# Values estimated by a neural network for possibly hypothetical materials (not simulated directly)

With ML-r2SCAN, we obtain for TaMo2 in Cmcm a smallest principal value of unscreened ħω_p of 6.41 eV.